Estimates, from a fitted model

# ML-estimated band gap energy [electronvolts]; ML-estimated thermal expansion coefficient [ppm/K]; ML-estimated volume per atom V₀ [Å³]
Sn0.98Sb0.02O2 | 3.87 4.0 11.8
RbH2(NO3)3 | 4.40 39 12.8
La0.98Fe0.85Al0.15O3 | 2.29 10 12.0
NaGdO3 | 4.15 18 13.7
Na2Sc2SiS6 | 2.74 14 22
Ba3Fe2H6O18P6 | 3.18 14 13.0
Cu10Hg2Si1.6Sb2.4S13 | 1.46 10 19.2
EuAg2GeSe4 | 1.76 13 25